Ba2HgSe2F2 (space group P63/m) was studied in ML-r2SCAN+rVV10, where its estimated band gap equals 2.2 eV.

triclinic PbSnC4N2H16I6 (space group P1, #1) was studied in ML-r2SCANh, where its estimated band gap equals 2.4 eV.